Learned estimates of DFT results for real and hypothetical materials.

We ran ML-DFT (r2SCAN) on RhTbCa$_{3}$O$_{6}$ [R$\bar{3}$c, rhombohedral] and found that its heat of formation is -2.8 eV per atom. When Co$_{4}$V$_{10}$Mn$_{3}$Ba$_{2}$O$_{36}$ [P$\bar{6}$c2, hexagonal] is calculated with ML-r²SCAN+U, the heat of formation is -2.3 eV per atom. When NiCoGa$_{4}$Zr$_{3}$ [C2/m, monoclinic] is calculated with ML-DFT (r2SCAN), the heat of formation is -0.6 eV per atom. We ran ML-DFT-PBEsol on Bi$_{2}$Pb$_{2}$Pd$_{5}$CoSe$_{4}$ [C2, monoclinic] and found that its heat of formation is -0.3 eV per atom. We ran ML-r²SCAN+rVV10 on GaBi [Fm-3m] and found that its heat of formation is 0.2 eV per atom. When La$_{4}$CaO$_{2}$N$_{3}$ [R$\bar{3}$m, rhombohedral] is calculated with ML-r²SCAN+rVV10, the heat of formation is -2.3 eV per atom. We ran ML-r²SCAN+rVV10 on Sr6Ta2O11 [P-1] and found that its heat of formation is -3.3 eV per atom. When PaCr$_{2}$LiO$_{8}$ [I$\bar{4}$m2, tetragonal] is calculated with ML-DFT (r2SCAN), the heat of formation is -2.5 eV per atom. We ran ML-DFT (r2SCAN) on Mg5Zr4Ge5Rh6 [P4/mmm] and found that its heat of formation is -0.7 eV per atom. When Pt$_{3}$Co$_{5}$In$_{6}$Zr$_{22}$Mg [P$\bar{6}$2m, hexagonal] is calculated with ML-DFT (r2SCAN), the heat of formation is -0.4 eV per atom. When Zn$_{8}$Y$_{2}$B [Amm2, orthorhombic] is calculated with ML-DFT (r2SCAN), the heat of formation is -0.3 eV per atom. When SnLu$_{2}$S$_{5}$ [Pmmn, orthorhombic] is calculated with ML-DFT (r2SCAN), the heat of formation is -1.6 eV per atom. We ran ML-DFT (r2SCAN) on Gd3Pd6Ta2 [Im-3m] and found that its heat of formation is -0.6 eV per atom. When Re$_{3}$Se$_{4}$F [P$\bar{1}$, triclinic] is calculated with ML-r²SCAN+rVV10, the heat of formation is -0.8 eV per atom. When CuSr$_{2}$BrClO$_{2}$ [P4/mnc, tetragonal] is calculated with ML-r²SCAN+U+rVV10, the heat of formation is -2.3 eV per atom. We ran ML-DFT (r2SCAN) on Tm$_{2}$O$_{2}$Te [I4/mmm, tetragonal] and found that its heat of formation is -3.3 eV per atom. When Pd$_{2}$Zn$_{3}$Pb$_{2}$SrO$_{12}$ [I4$_{1}$/acd, tetragonal] is calculated with ML-r²SCAN+U, the heat of formation is -1.3 eV per atom. When SnAlLa$_{2}$S$_{5}$ [Cmc2$_{1}$, orthorhombic] is calculated with ML-r²SCAN+rVV10, the heat of formation is -1.7 eV per atom. When C$_{12}$H$_{7}$Br$_{2}$N [P2$_{1}$, monoclinic] is calculated with ML-r²SCAN+rVV10, the heat of formation is 0.1 eV per atom. When URb$_{2}$O$_{2}$F$_{4}$ [C2/m, monoclinic] is calculated with ML-DFT (r2SCAN), the heat of formation is -3.4 eV per atom. We ran ML-DFT (r2SCAN) on NiHfB$_{2}$ [Cmcm, orthorhombic] and found that its heat of formation is -0.8 eV per atom. We ran ML-DFT (r2SCAN) on Ag2AuSiS4 [I-42m] and found that its heat of formation is -0.3 eV per atom. When HgCl$_{7}$ [P$\bar{3}$, trigonal] is calculated with ML-r²SCAN+rVV10, the heat of formation is -0.3 eV per atom. We ran ML-DFT (r2SCAN) on AgPd$_{2}$H [Cmcm, orthorhombic] and found that its heat of formation is -0.1 eV per atom.